Output of a DFT surrogate (not calculations):

## NbRuTe2(0 1 0) surface in No. 14
ML-RPBE results
nitrogen adsorption energy calculated with the RPBE functional: 1.11 eV

## a-B0.7Pr0.3O1.09N0.27/GaN insulator-semiconductor interface
ML-r2SCAN with hybrid band edges results
remark: a learned potential made the glass; this method failed a lab check; 4f levels left out
conduction band step from the semiconductor to the insulator: 2.83 eV

## amorphous Si55Sr28Al17 oxide
an ML model of a learned potential results
ρ: 3.03 g/cc

## iron-phosphorus metallic glass (65 at.% Fe and 35 at.% P)
ML-r²SCAN results
remark: a learned potential made the glass
formation energy per atom: -0.19 eV/atom

## amorphous SiO2/HfO2 with an oxide layer of 75% Li and 25% Zr
ML-r²SCAN results
remark: a learned potential made the glass; this method failed a lab check; the HfO2 is largely crystalline
change in threshold voltage: -0.739 V

## CaY3Mn4Si4 in No. 99
ML-r²SCAN results
plasma energy: 1.24 eV

## MgNi2Pt3Cl12(1 2 1) surface in No. 72
ML-r2SCAN+D4 results
VBM depth below vacuum: 6.37 eV

## Na4WSe4S in No. 4, 300 K
ML-r²SCAN results
lattice thermal conductivity without isotope scattering: 0.52 W/(m·K)

## monolayer HfSe2 on TiSe2
ML-r2SCAN+rVV10 results
unrelaxed W_sep: 0.25 J/m^2

## VCd3Se2(1 0 1) surface in No. 139
ML-r2SCAN+rVV10 results
work function Φ: 4.14 eV

## body-centered cubic Pb, dilute Rh solute
ML-r²SCAN results
solution enthalpy referenced to the pure solute element: 0.44 eV

## IrVTe4 in Pmn21
ML-r2SCAN, quasi-harmonic to first order results
αV/3 at room temperature (r2SCAN): 12.5 ppm/°C